| Crystal | Space group | Method | Energy of formation [eV per atom] |
|---|---|---|---|
| Al3O | R-3c | ML-DFT (r2SCAN) | -1.02 |